Machine-learning estimates, not calculations

| Crystal | Method | Remark | Result |
|---|---|---|---|
| film of cubic BN(111)B on rhombohedral ZnTiO3(0001) | ML-r2SCAN+rVV10 | - | interface separation energy 3 J m⁻² |
| film of cubic Ir(100) on rhombohedral NaTmS2(10-14) | ML-r2SCAN+rVV10 | this method failed a lab check: work of separation | interface separation energy 2.2 J m⁻² |
| film of hexagonal Be(10-10) on rhombohedral PtCoO2(0001) | ML-r2SCAN+rVV10 | - | interface separation energy 6.2 J m⁻² |
| F-43m GaP(100) on P-3m1 CaI2(0001) | ML-r2SCAN+rVV10 | - | interface separation energy 0.2 J m⁻² |
| Pm-3m LuMg(110) on Pn-3m Cu2O(110) | ML-r2SCAN+rVV10 | this method failed a lab check: work of separation | interface separation energy 2.9 J m⁻² |
| film of rhombohedral Bi(01-12) on cubic Mg2Si(110) | ML-r2SCAN+rVV10 | this method failed a lab check: work of separation | interface separation energy 1 J m⁻² |
| film of cubic AuZn(100) on cubic ThRh3(110) | ML-r2SCAN+rVV10 | - | interface separation energy 3.8 J m⁻² |
| film of cubic Co2MnAl(111) on cubic MgAg(100) | ML-r2SCAN+rVV10 | - | interface separation energy 3.1 J m⁻² |
| Fd-3m MgAl2O4(100) on I4/mmm Sr2TiO4(001) | ML-r2SCAN+rVV10 | - | interface separation energy 1.8 J m⁻² |
| film of tetragonal TbVO4(110) on cubic Cu2O(111) | ML-r2SCAN+rVV10 | - | interface separation energy 1.2 J m⁻² |
| film of orthorhombic FeAl3Si2(001) on cubic CaSe(100) | ML-r2SCAN+rVV10 | this method failed a lab check: work of separation | interface separation energy 1 J m⁻² |
| film of tetragonal RuO2(100) on tetragonal LuVO4(100) | ML-r2SCAN+rVV10 | this method failed a lab check: work of separation | interface separation energy 0.7 J m⁻² |
| film of tetragonal RbN3(001) on cubic BaS(100) | ML-r2SCAN+rVV10 | - | interface separation energy 0.4 J m⁻² |
| Pm-3m TmTl(111) on Fm-3m NiSi2(111) | ML-r2SCAN+rVV10 | - | interface separation energy 2.4 J m⁻² |
| Fm-3m LuS(100) on Cmc21 Bi2SiO5(100) | ML-r2SCAN+rVV10 | this method failed a lab check: work of separation | interface separation energy 2.9 J m⁻² |
| P4132 Ta3Al2C(100) on Fm-3m RbCl(100) | ML-r2SCAN+rVV10 | this method failed a lab check: work of separation | interface separation energy 0.6 J m⁻² |
| film of tetragonal CuInTe2(103) on orthorhombic OsAs2(010) | ML-r2SCAN+rVV10 | - | interface separation energy 1 J m⁻² |
| film of orthorhombic W2C(101) on cubic PrH2(111) | ML-r2SCAN+rVV10 | - | interface separation energy 2.9 J m⁻² |
| I-43d Y2C3(100) on P-6m2 NbN(10-10) | ML-r2SCAN+rVV10 | - | interface separation energy 2 J m⁻² |
| film of cubic YP(100) on rhombohedral RbTbS2(10-11) | ML-r2SCAN+rVV10 | this method failed a lab check: work of separation | interface separation energy 0.4 J m⁻² |
| film of cubic Ra(110) on trigonal PtSe2(0001) | ML-r2SCAN+rVV10 | - | interface separation energy 1.1 J m⁻² |
| film of orthorhombic FeB(210) on cubic BaNbO3(100) | ML-r2SCAN+rVV10 | - | interface separation energy 2.5 J m⁻² |
| Ag(001) on rhombohedral trifluoride-type AlF3(10−10) | ML-r2SCAN+rVV10 | this method failed a lab check: a work of adhesion's change between two substrates | work of interfacial separation per unit area 0.3 J m⁻² |
| film of monoclinic NdSe2(100) on tetragonal BaTiO3(110) | ML-r2SCAN+rVV10 | - | interface separation energy 1.1 J m⁻² |